{"compound": "Zr3Al on an a-HfO2 substrate", "method": "ML-DFT-r2SCAN", "remark": "a learned potential made the glass; this method failed a lab check", "effective work function (EWF) [eV]": 3.5}
{"compound": "largely disordered LaZr on amorphous Al2O3 with 2 O/nm² between them", "method": "ML-DFT-r2SCAN", "remark": "a learned potential made the glass; this method failed a lab check", "effective work function (EWF) [eV]": 3.2}
{"compound": "crystalline HfMoC2 on an a-Al2O3 substrate", "method": "ML-DFT-r2SCAN", "remark": "a learned potential made the glass; this method failed a lab check", "effective work function (EWF) [eV]": 3.9}
{"compound": "VSr on an a-Al2O3 substrate, interfacial oxygen 4.5 nm⁻²", "method": "ML-DFT-r2SCAN", "remark": "a learned potential made the glass; this method failed a lab check", "effective work function (EWF) [eV]": 3.1}
{"compound": "Zr3Mn on an a-ZrO2 substrate", "method": "ML-DFT-r2SCAN", "remark": "a learned potential made the glass; this method failed a lab check", "effective work function (EWF) [eV]": 3.7}
{"compound": "MgTi on an a-HfO2 substrate, interfacial oxygen 7 nm⁻²", "method": "ML-DFT-r2SCAN", "remark": "a learned potential made the glass; this method failed a lab check", "effective work function (EWF) [eV]": 3.4}
{"compound": "Be3Zr on an a-Al2O3 substrate", "method": "ML-DFT-r2SCAN", "remark": "a learned potential made the glass; this method failed a lab check", "effective work function (EWF) [eV]": 3.7}
{"compound": "crystalline AlIr on an a-ZrO2 substrate", "method": "ML-DFT-r2SCAN", "remark": "a learned potential made the glass; this method failed a lab check", "effective work function (EWF) [eV]": 4.1}